Machine-learning estimates, not calculations

ML-estimated r²SCAN+rVV10 gives CaTe (100) (Fm-3m) covered by Cs2PtCl6 (100) (Fm-3m) a work of separation of 0.16 J/m^2.

ML-estimated r²SCAN+rVV10 predicts that Cmcm YGe(010) on C2/m CuNbO3(110) (remark: this method failed a lab check: work of separation) has a work of separation of 1.85 J/m^2.

ML-estimated r²SCAN+rVV10 predicts that Fm-3m Co2MnGa(111) on Cmcm TiSi2(001) has a work of separation of 4.27 J/m^2.

ML-estimated r²SCAN+rVV10 gives Ti<sub>2</sub>AlN (0001) [P6<sub>3</sub>/mmc] deposited on CuInS<sub>2</sub> (110) [I-42d] (remark: this method failed a lab check: work of separation) a work of separation of 3.18 J/m^2.

ML-estimated r²SCAN+rVV10 gives Ag(111) on Mo2N(001) (anti-anatase structure) (remark: this method has passed no lab check, and failed one on pairs that react) a work of separation of 2.26 J/m^2.

ML-estimated r²SCAN+rVV10 gives a Cd (0001)/YF<sub>3</sub> (001) stack (remark: this method failed a lab check: a work of adhesion's change between two substrates) a work of separation of 0.37 J/m^2.

ML-estimated r²SCAN+rVV10 gives Y<sub>2</sub>BiO<sub>2</sub> (001) [I4/mmm] deposited on YZn (100) [Pm-3m] a work of separation of 2.64 J/m^2.

ML-estimated r²SCAN+rVV10 predicts that Pm-3m ZrRu(100) on Pm-3n Mo3Ge(110) has a work of separation of 5.27 J/m^2.

ML-estimated r²SCAN+rVV10 predicts that YSe (100) [Fm-3m] deposited on NdSb (100) [Fm-3m] has a work of separation of 0.7 J/m^2.

ML-estimated r²SCAN+rVV10 gives Co(0001) on Ta-ended Ta2B(001) (CuAl2 structure) (remark: this method has passed no lab check, and failed one on pairs that react) a work of separation of 5.13 J/m^2.

ML-estimated r²SCAN+rVV10 gives I4/m Hf5Te4(110) on P63/mmc LiO(10-12) (remark: this method failed a lab check: work of separation) a work of separation of 3.13 J/m^2.

ML-estimated r²SCAN+rVV10 gives TmMg (110) [Pm-3m] deposited on Sc<sub>2</sub>S<sub>3</sub> (001) [Fddd] (remark: this method failed a lab check: work of separation) a work of separation of 1.88 J/m^2.

ML-estimated r²SCAN+rVV10 predicts that NbP (101) [I4<sub>1</sub>md] deposited on SrSe (100) [Fm-3m] (remark: this method failed a lab check: work of separation) has a work of separation of 0.78 J/m^2.

ML-estimated r²SCAN+rVV10 predicts that Y<sub>3</sub>Ge<sub>4</sub> (001) [Cmcm] deposited on SrHg (110) [Pm-3m] has a work of separation of 1.39 J/m^2.

ML-estimated r²SCAN+rVV10 gives Cu<sub>2</sub>SiSe<sub>3</sub> (010) [Cc] deposited on ThO<sub>2</sub> (110) [Fm-3m] a work of separation of 1.51 J/m^2.

ML-estimated r²SCAN+rVV10 gives Fm-3m AcH2(110) on Im-3m Cr(110) a work of separation of 1.77 J/m^2.

ML-estimated r²SCAN+rVV10 gives ScAs (100) [Fm-3m] deposited on CuTe (001) [Pmmn] a work of separation of 0.45 J/m^2.

ML-estimated r²SCAN+rVV10 predicts that TaRu (110) [P4/mmm] deposited on Ta<sub>3</sub>AlC<sub>2</sub> (0001) [P6<sub>3</sub>/mmc] has a work of separation of 5.4 J/m^2.

ML-estimated r²SCAN+rVV10 gives NbN (10-10) [P-6m2] deposited on YB<sub>4</sub> (100) [P4/mbm] a work of separation of 2.14 J/m^2.

ML-estimated r²SCAN+rVV10 gives MoP<sub>2</sub> (111) [Cmc2<sub>1</sub>] deposited on LuRh<sub>2</sub> (111) [Fd-3m] a work of separation of 3.61 J/m^2.

ML-estimated r²SCAN+rVV10 gives HgCdTe<sub>2</sub> (100) [P-4m2] [zincblende (110)] deposited on Sb<sub>2</sub>Se<sub>3</sub> (100) [Pnma] a work of separation of 0.21 J/m^2.

ML-estimated r²SCAN+rVV10 gives NbIr (110) [P4/mmm] deposited on Pd<sub>13</sub>Te<sub>3</sub> (100) [Fd-3m] a work of separation of 4.31 J/m^2.

ML-estimated r²SCAN+rVV10 gives Tc (0001) [P6<sub>3</sub>/mmc] deposited on Mo<sub>5</sub>Si<sub>3</sub> (101) [I4/mcm] a work of separation of 5.04 J/m^2.

ML-estimated r²SCAN+rVV10 predicts that P-3m1 Hf2N2S(0001) on 4H SiC(0001)A has a work of separation of 4.07 J/m^2.